Surrogate-model predictions

[ML-estimated DFT-r2SCAN] ZrO2 in P21/c, Si migration by the interstitial mechanism, monoclinic, charge 0: migration barrier = 2.23 eV